Machine-learning estimates, not calculations

surrogate HSE06 hybrid DFT run on hexagonal BN, interstitial Cr (Crᵢ) diffusion, net charge 0 finished: migration barrier = 0.22 eV
ML-estimated HSE06 hybrid DFT run on zinc-blende InP [F-43m], S on P's site next to interstitial Na finished: binding energy of the complex (energy released on pairing) for Fermi level at the valence band maximum = -0.42 eV
ML-estimated HSE06 hybrid DFT run on ordered Hf₀.₅Zr₀.₅O₂ [Pc, no. 7], Mn–W defect pair (Mn_Hf–W_Hf), an ordered alloy (remark: shallow levels aren't counted) finished: (+2/+1) defect level above the top of the valence band = 1.54 eV
ML-predicted r2SCAN meta-GGA run on CdTe [F-43m], Br migration by the interstitial mechanism, zinc-blende, charge -1 finished: migration barrier = 0.85 eV
ML-predicted r2SCAN meta-GGA run on orthorhombic NiSi, V_Ni-mediated Ge_Ni diffusion finished: migration barrier = 2.38 eV
estimated HSE06 hybrid DFT run on monoclinic ZrO2 [P21/c], W on Zr's site next to interstitial H finished: binding energy of the complex (energy released on pairing) for (W_Zr–Hᵢ)⁻² from W_Zr⁻¹ + Hᵢ⁻¹ = 0.04 eV
ML-predicted HSE06 hybrid DFT run on zincblende GaSb [F4̄3m, no. 216], C–P defect pair (C_Sb–P_Sb) finished: binding energy of the complex (energy released on pairing) for (C_Sb–P_Sb)⁻¹ from C_Sb⁻¹ + P_Sb⁰ = -0.16 eV
ML-HSE06 hybrid DFT run on 2H-MoS₂, As–Mg defect pair (As_Mo–Mg_Mo) finished: binding energy of the complex (energy released on pairing) for (As_Mo–Mg_Mo)⁰ from As_Mo⁰ + Mg_Mo⁰ = 0.87 eV
ML-estimated HSE06 hybrid DFT run on Si2N2O [Cmc21], N on O's site next to a vacancy of Si finished: binding energy of the complex (energy released on pairing) for (N_O–V_Si)⁻⁵ from N_O⁻¹ + V_Si⁻⁴ = -2.09 eV
surrogate r2SCAN meta-GGA run on SiC [F-43m], F migration by the vacancy mechanism, 3C, on C's site, paired with a vacancy of C, charge -1 finished: migration barrier = 4.03 eV
surrogate HSE06 hybrid DFT run on bixbyite In₂O₃, Lu–O defect pair (Lu_In–Oᵢ) (remark: shallow levels aren't counted) finished: (0/-2) defect level below the bottom of the conduction band = 0.13 eV
ML-HSE06 hybrid DFT run on α-quartz SiO2 [P3221], Sr on Si's site next to a vacancy of Si (remark: shallow levels aren't counted) finished: donor ionization energy (+1/0) = 6.51 eV
estimated HSE06 hybrid DFT run on zinc-blende SiGe [F-43m], Bi on Ge's site next to Se on Ge's site, an ordered alloy finished: binding energy of the complex (energy released on pairing) for (Bi_Ge–Se_Ge)⁰ from Bi_Ge⁺¹ + Se_Ge⁰ + e⁻ = 0.44 eV
ML-HSE06 hybrid DFT run on cuprite Cu₂O, Ge–P defect pair (Ge_Cu–P_O) finished: binding energy of the complex (energy released on pairing) for (Ge_Cu–P_O)⁺¹ from Ge_Cu⁺¹ + P_O⁰ = 0.8 eV
ML-estimated HSE06 hybrid DFT run on beta-Ga₂O₃, C–Co defect pair (C_O–Coᵢ) finished: binding energy of the complex (energy released on pairing) for (C_O–Coᵢ)⁰ from C_O⁻¹ + Coᵢ⁺¹ = 1.27 eV
ML-estimated HSE06 hybrid DFT run on InGaZnO₄ [P2/m, no. 10], Ba–H defect pair (Ba_Zn–Hᵢ), an ordered alloy finished: binding energy of the complex (energy released on pairing) for (Ba_Zn–Hᵢ)⁺² from Ba_Zn⁺¹ + Hᵢ⁺¹ = 0.04 eV
ML-HSE06 hybrid DFT run on zincblende AlAs, P–W defect pair (P_As–W_Al) (remark: shallow levels aren't counted) finished: acceptor ionization energy (0/-1) = 1.86 eV
ML-predicted HSE06 hybrid DFT run on rutile SnO₂ [P4₂/mnm, no. 136], complex of interstitial Sn and a vanadium interstitial defect (remark: shallow levels aren't counted) finished: (+7/+4) defect level above the top of the valence band = 1.13 eV
ML-predicted HSE06 hybrid DFT run on cubic BAs [F-43m], Li on B's site next to interstitial F finished: binding energy of the complex (energy released on pairing) for (Li_B–Fᵢ)⁺¹ from Li_B⁰ + Fᵢ⁺¹ = 1.52 eV
ML-predicted r2SCAN meta-GGA run on zincblende ZnSe, interstitial C (Cᵢ) diffusion, net charge 0 finished: migration barrier = 0.96 eV
estimated HSE06 hybrid DFT run on wurtzite GaN, In–vacancy defect pair (In_Ga–V_N) finished: binding energy of the complex (energy released on pairing) for (In_Ga–V_N)⁺¹ from In_Ga⁰ + V_N⁺¹ = 0.57 eV
ML-predicted HSE06 hybrid DFT run on zincblende GaAs [F4̄3m, no. 216], Ge–O defect pair (Ge_Ga–O_As) (remark: shallow levels aren't counted) finished: (+2/0) defect level above the top of the valence band = 0.33 eV
ML-predicted HSE06 hybrid DFT run on β-Si3N4 [P63/m], As on N's site next to Na on Si's site (remark: shallow levels aren't counted) finished: (+3/+1) defect level above the top of the valence band = 0.94 eV
ML-predicted HSE06 hybrid DFT run on cubic diamond (C), Cr–Mn defect pair (Crᵢ–Mnᵢ) finished: binding energy of the complex (energy released on pairing) for neutral defects = 3.4 eV